# A fitted model's guesses for possibly hypothetical materials (not first-principles results)

ML-r2SCAN meta-GGA predicts that As2CaCdNi (space group P4/nmm, no. 129) has an absorption of a small sphere in water (400 to 700 nm) of 13.7 μm²/μm³.

ML-r2SCAN meta-GGA predicts that AlN6Th2Ti7 (space group P4/mmm, no. 123) has an absorption of a small sphere in water (400 to 700 nm) of 19.6 μm²/μm³.

ML-r2SCAN meta-GGA predicts that Cu2InNb3 (space group P4/mmm, no. 123) has an absorption of a small sphere in water (400 to 700 nm) of 13.5 μm²/μm³.

ML-r2SCAN meta-GGA predicts that Ag2GaRu (space group P4/mmm, no. 123) has an absorption of a small sphere in water (400 to 700 nm) of 15.6 μm²/μm³.

ML-r2SCAN meta-GGA predicts that AlAs2Hf3Zr3 (space group P-62m, no. 189) has an absorption of a small sphere in water (400 to 700 nm) of 15.7 μm²/μm³.

ML-r2SCAN meta-GGA gives Ga3MgZr (space group I-4m2, no. 119) an absorption of a small sphere in water (400 to 700 nm) of 9.9 μm²/μm³.

ML-r2SCAN meta-GGA predicts that BiNbPd2S3 (space group P4/nmm, no. 129) has an absorption of a small sphere in water (400 to 700 nm) of 15.3 μm²/μm³.

ML-r2SCAN meta-GGA predicts that Ga2SrZn2 (space group P4/nmm, no. 129) has an absorption of a small sphere in water (400 to 700 nm) of 16.9 μm²/μm³.

ML-r2SCAN meta-GGA gives Zr3VBi (space group C2/m) an absorption of a small sphere in water (400 to 700 nm) of 11.9 μm²/μm³.

ML-r2SCAN meta-GGA predicts that Co6Ge9Lu5Tb (space group P6/mmm, no. 191) has an absorption of a small sphere in water (400 to 700 nm) of 14.1 μm²/μm³.

ML-r2SCAN meta-GGA gives Ca3Cu2 (space group P43212) an absorption of a small sphere in water (400 to 700 nm) of 46.4 μm²/μm³.

ML-r2SCAN meta-GGA predicts that Cr2MgPd8 (space group C2/m, no. 12) has an absorption of a small sphere in water (400 to 700 nm) of 15.3 μm²/μm³.

ML-r2SCAN meta-GGA predicts that InNb28OsRhSn (space group Cm, no. 8) has an absorption of a small sphere in water (400 to 700 nm) of 12.3 μm²/μm³.

ML-r2SCAN meta-GGA gives Co3PtSc2 (space group P63/mmc, no. 194) an absorption of a small sphere in water (400 to 700 nm) of 13.4 μm²/μm³.

ML-r2SCAN meta-GGA predicts that ZrZn6Ni (space group P4/mmm) has an absorption of a small sphere in water (400 to 700 nm) of 12.9 μm²/μm³.

ML-r2SCAN+rVV10 gives Sc3Pb2Se6 (space group C2/m) an absorption of a small sphere in water (400 to 700 nm) of 5.53 μm²/μm³.

ML-r2SCAN meta-GGA predicts that Au4OZr5 (space group Immm, no. 71) has an absorption of a small sphere in water (400 to 700 nm) of 18.5 μm²/μm³.

ML-r2SCAN meta-GGA gives Al8Mg2Pt (space group P4/mmm, no. 123) an absorption of a small sphere in water (400 to 700 nm) of 7.01 μm²/μm³.

ML-r2SCAN meta-GGA gives Ag3Mn4Nb15Ni2Si6 (space group P3m1, no. 156) an absorption of a small sphere in water (400 to 700 nm) of 11.9 μm²/μm³.

ML-r2SCAN meta-GGA predicts that Ag4FeMn3 (space group P4/mmm, no. 123) has an absorption of a small sphere in water (400 to 700 nm) of 21.9 μm²/μm³.

ML-r2SCAN meta-GGA gives MoSi4Zr5 (space group P4/mmm, no. 123) an absorption of a small sphere in water (400 to 700 nm) of 12.5 μm²/μm³.

ML-r2SCAN meta-GGA predicts that Zn5Cu7RhAu3 (space group P-1) has an absorption of a small sphere in water (400 to 700 nm) of 20.0 μm²/μm³.

ML-r2SCAN meta-GGA predicts that N7NbSc3Ta5 (space group Pmm2, no. 25) has an absorption of a small sphere in water (400 to 700 nm) of 16.1 μm²/μm³.

ML-r2SCAN meta-GGA gives Ag2Mg3Sn (space group Cmmm, no. 65) an absorption of a small sphere in water (400 to 700 nm) of 10.6 μm²/μm³.

ML-r2SCAN meta-GGA predicts that Al6Co5 (space group Fm-3m, no. 225) has an absorption of a small sphere in water (400 to 700 nm) of 20.5 μm²/μm³.

ML-r2SCAN meta-GGA gives Ca8La16Y8MnRu7 (space group F-43m) an absorption of a small sphere in water (400 to 700 nm) of 19.0 μm²/μm³.

ML-r2SCAN meta-GGA predicts that Cu4Mn2Sr3 (space group C2/m, no. 12) has an absorption of a small sphere in water (400 to 700 nm) of 27.3 μm²/μm³.

ML-r2SCAN meta-GGA predicts that PrRh2Zn2 (space group I4/mmm, no. 139) has an absorption of a small sphere in water (400 to 700 nm) of 15.2 μm²/μm³.

ML-r2SCAN+U predicts that Ca3Fe2O9Zr (space group P-3m1, no. 164) has an absorption of a small sphere in water (400 to 700 nm) of 8.69 μm²/μm³.

ML-r2SCAN meta-GGA gives YPd4Zn (space group F-43m) an absorption of a small sphere in water (400 to 700 nm) of 16.6 μm²/μm³.

ML-r2SCAN meta-GGA predicts that CaY2Zn6 (space group P6/mmm, no. 191) has an absorption of a small sphere in water (400 to 700 nm) of 33.2 μm²/μm³.

ML-r2SCAN meta-GGA gives AlCo3 (space group Pmmn, no. 59) an absorption of a small sphere in water (400 to 700 nm) of 16.7 μm²/μm³.